Neural-network predictions for materials that may not exist (not simulated directly)

Q: What does ML-r2SCAN+U give for Ag1 F6 Fe1 Li1 Rb1 [Cm]?
A: The shear modulus is 19.5 GPa.